Estimates for ideal, clean interfaces

Pm-3m CoAl(110) on P4mm BaTiO3(100) by estimated r2SCAN+rVV10 (remark: this method failed a lab check: work of separation) → work of separation 2 J/m²
P-6m2 WN(10-10) on Pm-3m Pd3Sn(111) by estimated r2SCAN+rVV10 → work of separation 1.45 J/m²
cubic Ir(100) on rhombohedral InF₃(10-14) by estimated r2SCAN+rVV10 (remark: this method failed a lab check: work of separation) → work of separation 1.36 J/m²
cubic TaC(100) on cubic Cu₃TaSe₄(110) by estimated r2SCAN+rVV10 (remark: this method failed a lab check: work of separation) → work of separation 0.98 J/m²